Estimates, from a fitted model

Columns: ML-estimated band gap [electron-volts]; ML-estimated formation enthalpy [eV atom⁻¹]; ML-estimated volume per atom [Å³]; ML-estimated compression modulus [GPa]
GaAs0.88P0.12: 1.53, -0.43, 22.3, 76
LiB(WO4)2: 3.95, -2.3, 11.27, 80
Mo0.3W0.7Se2: 1.59, -0.68, 20.2, 48
CsMgCl2.75Br0.25: 8.08, -2.3, 28.3, 21
Na2BeSnO4: 4.06, -2.2, 11.36, 90
Cs4Ag3Bi9S17: 1.03, -0.54, 27.8, 37
Sn2S0.3W0.7O5: 2.74, -1.8, 15.15, 48
Li2HfCdSe4: 2.32, -1.2, 24.4, 37
Ti2Zn2P2Se2O15: 3.53, -2.1, 12.55, 62
Sr2FeSi2S7: 2.32, -1.4, 22.8, 47
Cr0.9V0.1FeBi2O6: 2.12, -1.7, 12.48, 110
Ga1.96Sc0.04O3: 5.04, -2.3, 10.46, 190
LaAl3(CO3)4: 5.86, -2.5, 10.92, 100
K3SBr0.4I0.6: 3.03, -1.5, 37.1, 16
Mg3Ag8W6S25: 1.71, -0.59, 21.5, 36
Dy3WO6Cl3: 3.56, -3.1, 14.56, 120
Sn0.13Ca0.87Se: 2.65, -2.0, 26.0, 52
CaTiGe2O7: 4.03, -2.6, 12.48, 110
In0.9Ga0.1As: 0.48, -0.30, 27.3, 60
Zn0.54Cd0.46Se: 2.12, -0.79, 25.1, 58
Ba5Ta2.8Sb1.2O15: 4.02, -3.1, 14.42, 120
Pb0.1Ba0.9AlBO3F2: 6.02, -3.4, 12.11, 70
Na2Zn3Te4: 2.22, -0.70, 28.2, 28
RbTbZnO3: 4.09, -2.6, 15.89, 90
K2La2Sb2S8.95Se0.05: 2.17, -1.3, 26.6, 28
CaMn(ZrO3)2: 3.18, -3.4, 12.32, 150
Mo2Se9W: 1.11, -0.42, 23.9, 26
YbSeF: 2.00, -3.0, 18.75, 78
In0.05Ga0.95Sb: 0.66, -0.21, 28.8, 55
SrPr2Ti3S10: 0.90, -1.9, 21.0, 73
Fe2S1.8Se1.2: 0.79, -0.47, 17.22, 43
Sc2Te1.94Ir0.06S2O13 (P-1, no. 2): 3.66, -2.1, 13.95, 36